Cs4BeZnCd2O6 (P4/mmm, No. 123), Cs_i
functional: ML-r2SCAN with HSE06 band edges
remark: further charges may be stable
trap level Et − Ev (0/+): 2.49 eV